Learned estimates of DFT results.

Calculations on CeY2Rb2Se6 (C2/m) with ML-r2SCAN+rVV10 shifted to the HSE06 gap yield an optical constant n at 589 nm of 2.5.
Calculations on AlAgS2 (R-3m) with ML-r2SCAN shifted to the HSE06 gap yield an optical constant n at 589 nm of 2.6.
With ML-r2SCAN shifted to the HSE06 gap, we obtain for Er3LaS6 (P21/m) an optical constant n at 589 nm of 2.7.
With ML-r2SCAN+rVV10 shifted to the HSE06 gap, we obtain for C5H3Ag2N3O5 (P21/c) an optical constant n at 589 nm of 2.0.
Calculations on SnCs2H4F10 (P21/c) with ML-r2SCAN shifted to the HSE06 gap yield an optical constant n at 589 nm of 1.4.
With ML-r2SCAN+rVV10 shifted to the HSE06 gap, we obtain for C5H5F5O2Zr (P-1) an optical constant n at 589 nm of 1.7.
Calculations on CsAgS (Pnma) with ML-r2SCAN+rVV10 shifted to the HSE06 gap yield an optical constant n at 589 nm of 2.1.
With ML-r2SCAN+U shifted to the HSE06 gap, we obtain for ErAg2F5 (Immm) an optical constant n at 589 nm of 1.6.
With ML-r2SCAN+U shifted to the HSE06 gap, we obtain for Ra2FeMoO6 (Immm) an optical constant n at 589 nm of 2.5.
With ML-r2SCAN shifted to the HSE06 gap, we obtain for InZn7Ba21Ge10N33 (Pnna) an optical constant n at 589 nm of 2.5.
With ML-r2SCAN shifted to the HSE06 gap+SOC, we obtain for ReTlF6 (C2/m) an optical constant n at 589 nm of 1.7.
With ML-r2SCAN shifted to the HSE06 gap, we obtain for LiY3SiSnS10 (P63) an optical constant n at 589 nm of 2.7.
With ML-r2SCAN+U shifted to the HSE06 gap, we obtain for C6H20CoN2O12 (P-1) an optical constant n at 589 nm of 1.6.
Calculations on Na4GeS4 (P-1) with ML-r2SCAN shifted to the HSE06 gap yield an optical constant n at 589 nm of 2.0.
Calculations on AcK2F5 (Cmcm) with ML-r2SCAN shifted to the HSE06 gap yield an optical constant n at 589 nm of 1.4.
With ML-r2SCAN+U shifted to the HSE06 gap, we obtain for Cr3Ca2O8 (P63mc) an optical constant n at 589 nm of 2.6.
With ML-r2SCAN shifted to the HSE06 gap, we obtain for Nb2Lu2BaO9 (I4/mmm) an optical constant n at 589 nm of 2.2.
With ML-r2SCAN+rVV10 shifted to the HSE06 gap, we obtain for RbCaCdCl5 (C2/c) an optical constant n at 589 nm of 1.7.
With ML-r2SCAN shifted to the HSE06 gap, we obtain for Pb3Mg3WO14Sb2 (P321) an optical constant n at 589 nm of 2.1.
Calculations on PaCsAs2 (R-3m) with ML-r2SCAN+rVV10 shifted to the HSE06 gap yield an optical constant n at 589 nm of 4.1.
With ML-r2SCAN+U shifted to the HSE06 gap, we obtain for Al11Ir5O24 (P1) an optical constant n at 589 nm of 2.1.
Calculations on CsI3O12Te2 (P63) with ML-r2SCAN shifted to the HSE06 gap yield an optical constant n at 589 nm of 2.1.
Calculations on C6H11ClTaO2Rh (P-1) with ML-r2SCAN+rVV10 shifted to the HSE06 gap yield an optical constant n at 589 nm of 1.9.
With ML-r2SCAN+rVV10 shifted to the HSE06 gap, we obtain for ZrSrF6 (P2/c) an optical constant n at 589 nm of 1.5.
Calculations on NaK2SbSe4 (P21/m) with ML-r2SCAN shifted to the HSE06 gap yield an optical constant n at 589 nm of 2.4.
With ML-r2SCAN shifted to the HSE06 gap, we obtain for RhZnLiF6 (P-31c) an optical constant n at 589 nm of 1.7.
With ML-r2SCAN+rVV10 shifted to the HSE06 gap, we obtain for Ge5H12N2O (C2/c) an optical constant n at 589 nm of 1.9.
Calculations on ScLu7Cs8Se16 (P21) with ML-r2SCAN+rVV10 shifted to the HSE06 gap yield an optical constant n at 589 nm of 2.4.
With ML-r2SCAN+U shifted to the HSE06 gap, we obtain for CsCr(SO4)2 (C2/m) an optical constant n at 589 nm of 1.6.
Calculations on W4Rb7CsBr7F17 (P21) with ML-r2SCAN+U+rVV10 shifted to the HSE06 gap yield an optical constant n at 589 nm of 1.7.
Calculations on Ba3Hf8NiP12O48 (C2/c) with ML-r2SCAN+U shifted to the HSE06 gap yield an optical constant n at 589 nm of 1.7.
With ML-r2SCAN+U shifted to the HSE06 gap, we obtain for WV4Na2O3F20 (Cm) an optical constant n at 589 nm of 1.7.